The following values are all machine-learning estimates of the named functional's results, rather than calculations or measurements. Some random noise has been added.

Q: What is the estimated HSE06 pair stabilization energy (energy saved by combining two neutral defects into a neutral complex) for the O_i defect in the first coordination shell of Na substituting for Si in SiGe, ordered as zinc blende (the real alloy is random)? A: 1.5 eV.
This section concerns 3C-SiC with the Cl_C substitutional defect sitting right next to substitutional H on the C site, whose complex binding energy (sum of the two neutral formation energies minus that of the neutral pair) in estimated HSE06 is 3.6 eV.
For a vacancy with one Se on neighbouring lattice sites in silicon with the Mo_i defect attached, estimated HSE06 gives the attachment energy (one extra neutral interstitial joining a neutral cluster, positive if bound) as 3.2 eV.
Based on estimated r2SCAN, the relaxed work of separation (impurity left on the energetically preferred surface) for the W(110)/α-cristobalite-type SiO2(111) interface after the addition of 1.1e15 S atoms per square centimetre (remark: not checked against measurements) is estimated at 0.1 J/m².
Estimated HSE06 pair stabilization energy (energy saved by combining two neutral defects into a neutral complex) for one Ta atom in place of a host Si atom and a single Hf interstitial on neighbouring sites in SiGe: 1.8 eV.
Estimated work of separation (relaxed, with the impurity staying on whichever surface gives the lower energy) for the Rh(001)/PdCoO2(01-12) (delafossite structure) interface with 1.0e15 atoms/cm² of Mn (remark: not checked against measurements) (estimated r2SCAN): 2.9 J/m2.
Estimated association energy (energy released on pairing, with all species neutral) for the nearest-neighbour pair of one Ag atom in an interstitial position and a single O interstitial in Si (estimated HSE06): 0.5 eV.
Within estimated HSE06, the neutral complex binding energy for the nearest-neighbour configuration of the S_i defect and one Zr atom in place of a host Si atom in β-Si3N4 comes to 1.1 eV.
Question: For a layer of Pd(111) on a substrate of ZrO2(210) (polar orthorhombic hafnia structure) with Mg at a dose of 4.3e14 cm^-2 sandwiched between them (remark: this method failed a lab check: a work of adhesion's change between two substrates), what is the film-substrate work of separation (including relaxation, with the impurity remaining on the surface where it is more stable) in estimated r2SCAN+rVV10? Answer: 2.3 J/m2.
In the estimated HSE06 description of the complex formed when Cr at an interstitial site joins a dopant-vacancy complex of composition InV in Si, the interstitial detachment energy (cost of moving the added interstitial far from the cluster, all species neutral) is 1.91 eV.
The entry for substitutional S on the O site paired with a single Au interstitial at nearest-neighbour distance in HfZrO4 (Pc) records the estimated HSE06 pairing energy (isolated neutral defects minus neutral pair, positive if bound) as 0.6 eV.
The estimated r2SCAN data give the dopant segregation energy (best interface site relative to the semiconductor interior, negative if the interface is preferred) for one W atom in an interstitial position at the Si(001) face beneath a layer of Er2Pt (remark: an idealized interface) as -2.3 eV.
Estimated r2SCAN puts the work of separation (relaxed separated slabs minus the joined interface, per unit area, with the impurity on its preferred side) for MoB2(01-12) (rhombohedral MoB2 structure) covered first with a sheet density of 9.3e14 C atoms per cm² and then with Ir(111) (remark: not checked against measurements) at 3.56 J/m2.
Estimated best-site segregation energy for interstitial Zn at the interface of Si(111) with an overlayer of NbGe2 (CrSi2 type) (remark: an idealized interface) (estimated r2SCAN): about -2.0 eV.
According to estimated HSE06, the defect-pair binding energy for the nearest-neighbour pair of F at an interstitial site and Cl at an interstitial site in TiO2 (I41/amd) (remark: all defects neutral) equals 1.07 eV.
The estimated r2SCAN segregation energy (dopant energy at the best interface site minus that inside the semiconductor) for one Ta atom in an interstitial position at the plane of contact between TiB2 and Si(111) (remark: an idealized interface) is -2.5 eV.
We consider Cu(001) bonded to Ti-ended TiB2(0001) (aluminium diboride structure) with O at a dose of 1.4e15 cm^-2 in between (remark: this method has passed no lab check, and failed one on pairs that react), for which the estimated r2SCAN+rVV10 relaxed work of separation is 1.35 J/m2.
